README: all listed values are machine-learned estimates of what the stated method would give and should not be cited as calculations or measurements. Some random noise has been added.

Checked the ML-predicted r2SCAN+rVV10 relaxed work of separation for Au(001) on VN(110) (rock salt structure) with Mn at a coverage of 1.33 ML where the two meet (remark: this method has passed no lab check, and failed one on pairs that react) and got 4.09 J/m2.
Method: ML-predicted r²SCAN; property: impurity-modified work of separation; structure: the Au(001)/Li₂SiO₃(100) (lithium metasilicate structure) stack with 1 ML of O between the layers (remark: not checked against measurements); value: 0.1 J/m2.
The predicted relaxed work of separation for Y(0001) on Ta₂C(011̄1) (anti-CdI2 structure) with Cl at a dose of 5.7e14 cm^-2 trapped beneath the film (remark: not checked against measurements), using ML-predicted r²SCAN, is about 1.1 J/m2.
Method: ML-predicted r²SCAN; property: interfacial work of separation; structure: an overlayer of CuZn(110) on ZrN(001) (rock salt structure) with 9.5e14 C atoms per square centimetre at the buried interface (remark: not checked against measurements); value: 1.2 J/m2.
For reference, the ML-predicted r2SCAN+rVV10 work of separation (relaxed, with the impurity staying on whichever surface gives the lower energy) for Ni(111) deposited over 12.9 C atoms per square nanometre on ZrO₂(001) (tetragonal zirconia structure) (remark: this method failed a lab check: a work of adhesion's change between two substrates) is about 0.4 J/m2.
For the relaxed separation work of an overlayer of Rh(111) on VN(001) (rock salt structure) with O impurities at 6.5e14 cm⁻² at the buried interface (remark: not checked against measurements), ML-predicted r²SCAN yields 1.0 J/m2.
In the ML-predicted r²SCAN description of Rh(111) on LaPO₄(010) (monazite structure) with 9.3e14 atoms/cm² of B between them (remark: not checked against measurements), the interfacial work of separation is about 0.5 J/m2.
What does ML-predicted r²SCAN give for the relaxed work of separation (impurity left on the energetically preferred surface) of the interface between Ti(0001) and WC-terminated W₂C(110) (ζ-Fe2N structure) containing Mg at 2.5 atoms per nm² (remark: not checked against measurements)? about 4.49 J/m2.
The relaxed film-substrate work of separation obtained with ML-predicted r2SCAN+rVV10 for Re(0001) on La₂SiO₅(1̄01) (X1 oxyorthosilicate structure) with 1/4 ML of C where the two meet (remark: this method failed a lab check: a work of adhesion's change between two substrates) is 1.2 J/m2.
With exchange and correlation described by ML-predicted r²SCAN, the work of separation (relaxed separated slabs minus the joined interface, per unit area, with the impurity on its preferred side) for Ag(111) on Ti₂N(101) (anti-rutile structure) with Cl at a coverage of 0.73 ML where the two meet (remark: not checked against measurements) is about 0.32 J/m2.
Method: ML-predicted r²SCAN; property: relaxed work of separation (cost per unit area of detaching the film, with the impurity on the more favourable face); structure: Cr(110) bonded to TiB(210) (FeB structure) with Al at 0.83 monolayer coverage in between (remark: not checked against measurements); value: 3.5 J/m2.
Modelling a layer of NiAl(110) on a substrate of Ta₂C(011̄2) (anti-CdI2 structure) with Mg at a dose of 1.3e15 cm^-2 sandwiched between them (remark: not checked against measurements) with ML-predicted r²SCAN, one finds that the relaxed work of separation is 1.8 J/m2.
Using ML-predicted r²SCAN, we find that the relaxed separation work (lower of the values for leaving the impurity on the film or on the substrate) for Cu(111) deposited over 8.6 atoms/nm² of B on LaGaO₃(100) (orthorhombic perovskite structure) (remark: not checked against measurements) is 1.38 J/m2.
In ML-predicted r2SCAN+rVV10, the work of adhesion (energy per area to part the interface into relaxed surfaces, leaving the impurity where the energy is lower) associated with the Cr(110)/ZrO₂(111) (baddeleyite structure) interface with 6.1e14 atoms/cm² of Cl (remark: this method failed a lab check: a work of adhesion's change between two substrates) is 0.57 J/m2.
With the ML-predicted r2SCAN+rVV10 functional, the interfacial work of separation (both surfaces relaxed, impurity retained by the one that binds it more strongly) for the AgMg(110)/LaScO₃(100) (orthorhombic perovskite structure) interface with an amount of B equivalent to 0.33 ML (remark: this method failed a lab check: a work of adhesion's change between two substrates) works out to about 1.3 J/m2.
The short answer is that the ML-predicted r2SCAN+rVV10 interfacial work of separation (both surfaces relaxed, impurity retained by the one that binds it more strongly) for a film of Zr(0001) on Hf-terminated HfB₂(0001) (aluminium diboride structure) with Zr at an areal density of 6.7 nm^-2 at the interface (remark: this method has passed no lab check, and failed one on pairs that react) is about 3.9 J/m2.
The ML-predicted r2SCAN+rVV10 prediction for the work of adhesion (energy per area to part the interface into relaxed surfaces, leaving the impurity where the energy is lower) of the Pt(001)/PdCoO₂(011̄2) (delafossite structure) boundary decorated with C at 2/3 monolayer coverage (remark: this method has passed no lab check, and failed one on pairs that react) is about 2.1 J/m2.
System: NiAl(110) bonded to HfN(001) (rock salt structure) with Cl at 0.44 monolayer coverage in between (remark: this method has passed no lab check, and failed one on pairs that react); functional: ML-predicted r2SCAN+rVV10; work of separation after relaxation: 0.58 J/m2.
